A fitted model's guesses for materials that may not exist (not simulated directly)

Calculations on PdIn2Se4 (space group P-3m1) (at 300 K) with ML-r²SCAN+rVV10 yield a ρc_v of 1.50 MJ/(m³ K).